Machine-learning estimates, not calculations

According to estimated HSE06, Si on O's site next to a vacancy of Hf in monoclinic HfO2 has a binding energy (positive if they attract) (Fermi level at mid-gap) of 6.22 eV.
According to ML-predicted HSE06, a complex of one Ge atom in place of a host Si atom and interstitial Na at nearest-neighbour separation in 4H-SiC in P63mc has a binding energy of the neutral pair of 0.09 eV.
At the ML-HSE06 level, Be on Ga's site next to Nb on Ga's site in alpha-GaN shows a binding energy of the complex formed via Be_Ga(-1) + Nb_Ga(0) → Be_Ga–Nb_Ga(-1) of 0.17 eV.
According to surrogate r2SCAN, P_O–V_O pair in charge state +1 in α-Al2O3 has a migration enthalpy of 2.8 eV.